Machine-learning estimates, not calculations

With ML-predicted r2SCAN+rVV10, we obtain for tetragonal Zr2Ni(110) on L12 NbRh3(100) a work of interfacial separation of 5.14 J m⁻².
Calculations on tetragonal Zr3Ge(100) on cubic gallium arsenide (100) with ML-predicted r2SCAN+rVV10 (remark: this method failed a lab check: work of separation) yield a work of interfacial separation of 3.3 J m⁻².
Calculations on Au(111) on C-ended Ti3AlC(111) (antiperovskite structure) with ML-predicted r2SCAN+rVV10 (remark: this method has passed no lab check, and failed one on pairs that react) yield a work of separation (WoS) of 2.55 J m⁻².
Calculations on monoclinic gallium oxide (100) on pyrite-type platinum diarsenide (100) with ML-predicted r2SCAN+rVV10 yield a work of interfacial separation of 0.46 J m⁻².
Calculations on fcc rhodium(110) on trigonal silicon ditelluride (01-11) with ML-predicted r2SCAN+rVV10 yield a work of interfacial separation of 3.32 J m⁻².
With ML-predicted r2SCAN+rVV10, we obtain for Pnma ZrPtGe(001) on P6/mmm VB2(10-12) a work of interfacial separation of 3.64 J m⁻².
Calculations on F-43m ZnSe(100) on Pna21 BiInO3(110) with ML-predicted r2SCAN+rVV10 yield a work of interfacial separation of 0.84 J m⁻².
With ML-predicted r2SCAN+rVV10, we obtain for orthorhombic dimolybdenum carbide (101) on trigonal MgAl2C2(0001) (remark: this method failed a lab check: work of separation) a work of interfacial separation of 2.67 J m⁻².